Estimates, from a fitted model

# ML-estimated incompressibility [GPa]; ML-estimated average atomic volume [Å³]; ML-estimated heat of formation [eV/atom]; ML-estimated hardness [GPa]
CsLa [I41/acd]: 7.4 63 0.05 0.464
Be12Nb: 130 8.8 -0.16 13.8
CrS3: 49 17.5 -0.63 4.57
MnSrH9: 32 9.0 -0.16 2.29
Sc0.9Zr0.1Bi [Fm-3m]: 64 26 -0.85 2.88
Sc4B5 [C2/m]: 150 12.2 -0.88 14.8
Eu0.3Yb0.7Pd3B0.48 [Pm-3m]: 150 15.6 -0.70 4.08
CsCSO: 15 25 -1.16 1.15
ordered Al0.5In0.5Au [Fm-3m]: 110 18.5 -0.33 2.33
Al0.9Zn0.1: 76 16.7 -0.05 2.09
N3AlH6: 25 8.7 -0.51 3.16
K2MgC1.6Si0.4O6: 60 12.3 -2.32 3.57
Mg(BF4)2: 20 12.1 -3.32 2.98
K2SnF6: 26 15.2 -2.98 1.02
Mg2Ta: 80 20 0.09 3.04
Ca5Mn4O21Sm8: 130 13.6 -3.27 6.5
EuVS4: 46 22 -1.37 2.34
Fe2Si3: 180 12.1 -0.34 11.8
PdMoO4: 58 13.6 -1.49 5.3
Ti(SeO4)2 [Pnma]: 46 13.2 -1.36 4.26
SrICl: 31 32 -2.44 0.58
V2Al6C7S4N8: 59 15.3 -0.60 6.5
ScMn2Si4AsO14: 120 12.4 -2.79 7.7
SrSb: 38 36 -1.07 1.99